Machine-learning estimates, not calculations

Calculations on hexagonal cobalt(101̄0) on an Ag₃Sn(100) substrate with surrogate r2SCAN+rVV10 yield an ideal work of separation (W_sep) of 2.67 J/m2.
Calculations on the rhodium silicide (001)–nickel(111) interface with surrogate r2SCAN+rVV10 (remark: this method has passed no lab check, and failed one on pairs that react) yield a separation work of 3.64 J/m2.
With surrogate r2SCAN+rVV10, we obtain for Fm-3m InTe(100) on Fm-3m LiH(100) (remark: this method failed a lab check: work of separation) an ideal work of separation (W_sep) of 0.39 J/m2.
Calculations on cubic carbon(111) on a BaMg₂As₂(0001) substrate with surrogate r2SCAN+rVV10 yield an ideal work of separation (W_sep) of 1.9 J/m2.
Calculations on cobalt monosilicide (111) on a TiIr₃(111) substrate with surrogate r2SCAN+rVV10 yield an ideal work of separation (W_sep) of 4.43 J/m2.
Calculations on Pnma ZrGe(010) on Cmce Ga(111) with surrogate r2SCAN+rVV10 yield an ideal work of separation (W_sep) of 2.01 J/m2.
With surrogate r2SCAN+rVV10, we obtain for niobium phosphide (101) on a zirconium dihydride (101) substrate an ideal work of separation (W_sep) of 2.61 J/m2.
With surrogate r2SCAN+rVV10, we obtain for SrTl(110) on a V₃S(110) substrate an ideal work of separation (W_sep) of 1.61 J/m2.
Calculations on P-6m2 MoP(10-11) on P-31m BaSb2O6(11-20) with surrogate r2SCAN+rVV10 (remark: this method failed a lab check: work of separation) yield an ideal work of separation (W_sep) of 2.08 J/m2.
With surrogate r2SCAN+rVV10, we obtain for PrPt₂(100) on a Rb₂Se₃(010) substrate (remark: this method failed a lab check: work of separation) an ideal work of separation (W_sep) of 1.73 J/m2.
Calculations on Nb₃B₂(100) on a lutetium orthovanadate (110) substrate with surrogate r2SCAN+rVV10 (remark: this method failed a lab check: work of separation) yield an ideal work of separation (W_sep) of 2.11 J/m2.
With surrogate r2SCAN+rVV10, we obtain for Nb₅Ge₃(110) on a nickel monoboride (010) substrate an ideal work of separation (W_sep) of 3.41 J/m2.
With surrogate r2SCAN+rVV10, we obtain for calcium fluoride (111) on a magnesium silicide (111) substrate an ideal work of separation (W_sep) of 0.54 J/m2.
With surrogate r2SCAN+rVV10, we obtain for Pnma Sb2Se3(100) on F-43m BeTe(110) an ideal work of separation (W_sep) of 0.28 J/m2.
Calculations on P21/m TaS3(10-2) on I4/mcm BaTe2(112) with surrogate r2SCAN+rVV10 (remark: this method failed a lab check: work of separation) yield an ideal work of separation (W_sep) of 0.35 J/m2.
Calculations on Nb₅Te₄(100) on a body-centered cubic tungsten(110) substrate with surrogate r2SCAN+rVV10 yield an ideal work of separation (W_sep) of 1.58 J/m2.
With surrogate r2SCAN+rVV10, we obtain for I4/mmm TiAl3(001) on Pm-3m MgAg(100) an ideal work of separation (W_sep) of 2.31 J/m2.
Calculations on indium germanate (111) on a barium ditelluride (100) substrate with surrogate r2SCAN+rVV10 yield an ideal work of separation (W_sep) of 0.76 J/m2.
With surrogate r2SCAN+rVV10, we obtain for Pt₆Si₅(001) on a PdCu₃(100) substrate an ideal work of separation (W_sep) of 3.54 J/m2.
With surrogate r2SCAN+rVV10, we obtain for Pm-3n Cr3Si(110) on P4/mcc TaTe4(100) an ideal work of separation (W_sep) of 2.75 J/m2.
With surrogate r2SCAN+rVV10, we obtain for Cmcm Ca3VN3(010) on R-3m B(10-11) an ideal work of separation (W_sep) of 2.25 J/m2.
Calculations on copper dialuminide (211) on a ditantalum boride (101) substrate with surrogate r2SCAN+rVV10 yield an ideal work of separation (W_sep) of 4.21 J/m2.
Calculations on tantalum(110) on an OsAl₂(001) substrate with surrogate r2SCAN+rVV10 (remark: this method failed a lab check: work of separation) yield an ideal work of separation (W_sep) of 3.78 J/m2.
With surrogate r2SCAN+rVV10, we obtain for indium(001) on a vanadium(110) substrate an ideal work of separation (W_sep) of 2.64 J/m2.